Compound & Symmetry & Method & Enthalpy of formation [eV atom⁻¹] \\
\hline
YBiO3 & I212121 & ML-HSE06 & -2.37 \\
Hf$_2$Al$_2$Os$_4$Pd & P$\bar{4}$ & ML-r2SCAN & -0.51 \\
IrZnLa$_{2}$O$_{6}$ & #14 & ML-HSE06 & -2.34 \\
SrCuSi$_2$O$_6$ & C2/c & ML-r²SCAN+U & -2.77 \\
MgTiO2 & P4mm & ML-r²SCAN+U & -2.76 \\
Ti3Rh2 & I4/mmm & ML-r2SCAN & -0.67 \\
WCuFe & C2/m & ML-r2SCAN & 0.18 \\
LuHfZr$_{14}$Sc$_{49}$Ru$_2$ & R$\bar{3}$m & ML-r2SCAN & 0.01 \\
Cu5Si2 & Ibam & ML-r2SCAN & 0.02 \\
LiMg$_7$W$_3$O$_{16}$(ClO$_4$) & P1 & ML-HSE06 & -2.26 \\
CoPtSn2O6 & P21/m & ML-r²SCAN+rVV10 & -1.42 \\
Ca3PdO5 & P21 & ML-r2SCAN & -2.34 \\
Mg$_2$PdRuS & I4mm & ML-r2SCAN & -0.56 \\
Rb$_2$NaHgF$_6$ & I4/mmm & ML-r2SCAN & -2.36 \\
La$_6$Ti$_{10}$PbSe$_6$S$_{20}$ & C2/m & ML-r2SCAN & -1.80 \\
CeMg$_3$TiZnSe$_4$S$_4$ & C2/c & ML-r2SCAN & -1.49 \\